Estimates, from a fitted model

Columns: ML-estimated bandgap [electron volts]; ML-estimated melting point [kelvin]; ML-estimated highest zone-centre phonon frequency [meV]; ML-estimated total thermal conductivity [W/(cm K)]
Bi$_2$Te$_{0.18}$S$_{2.82}$ | 0.99 1006 35.4 0.0068
Al2SiO4.75S0.25 | 7.39 1834 136 0.067
RuSe0.0985S1.8715 | 1.35 1831 56.0 0.147
Na$_{0.85}$Ag$_{0.15}$TbSe$_2$ | 2.21 1463 25.2 0.0100
Bi$_{0.9}$Sb$_{0.1}$SeBr | 1.55 757 25.3 0.0064
Zr$_{0.01}$Sn$_{0.99}$O$_2$ | 3.86 2188 97.4 0.77
Ca3Ce2Sb4Se12 | 0.92 1255 28.7 0.0064
KCuB$_5$O$_9$ | 3.01 1165 204 0.0411
FeS$_4$H$_2$Mn | 1.63 892 164 0.0343
Cs$_2$GaTe$_4$Sb | 1.05 905 27.4 0.00441